Q: What does ML-r2SCAN give for Mg6Ga3Bi4Au in P3 (remark: probably metallic, and in good metals electrons carry most of the heat)?
A: The κ_min is 0.397 W/(m·K).

Q: What does ML-r2SCAN+rVV10 give for AgGa5Te8 in C2?
A: The κ_min is 0.398 W/(m·K).

Task: estimate the ML-r2SCAN result for B4PdGa in P4/mcc (remark: probably metallic, and in good metals electrons carry most of the heat).
Answer: κ_min 1.76 W/(m·K)

Q: What does ML-r2SCAN give for Au3AlPt2 in P-3m1 (remark: probably metallic, and in good metals electrons carry most of the heat)?
A: The κ_min is 0.559 W/(m·K).

Task: estimate the ML-r2SCAN result for BaAg4Ge2 in Cmmm (remark: probably metallic, and in good metals electrons carry most of the heat).
Answer: κ_min 0.534 W/(m·K)

Q: What does ML-r2SCAN give for CaSi2Sb2 in I4/mmm (remark: probably metallic, and in good metals electrons carry most of the heat)?
A: The κ_min is 0.495 W/(m·K).

Task: estimate the ML-r2SCAN+U result for CeMnO3 in C2/c.
Answer: κ_min 1.15 W/(m·K)

Q: What does ML-r2SCAN give for CaY2Pd in P4/mmm (remark: probably metallic, and in good metals electrons carry most of the heat)?
A: The κ_min is 0.485 W/(m·K).

Q: What does ML-r2SCAN give for BaMg4Pd2 in P42/mnm (remark: probably metallic, and in good metals electrons carry most of the heat)?
A: The κ_min is 0.587 W/(m·K).

Task: estimate the ML-r2SCAN result for FeSiB6Mo2W4 in P-3m1 (remark: probably metallic, and in good metals electrons carry most of the heat).
Answer: κ_min 1.65 W/(m·K)

Task: estimate the ML-r2SCAN result for SrZr(AsO4)2 in C2/m.
Answer: κ_min 0.98 W/(m·K)

Task: estimate the ML-r2SCAN result for In3Si4Sb8Pt in P21/c (remark: probably metallic, and in good metals electrons carry most of the heat).
Answer: κ_min 0.490 W/(m·K)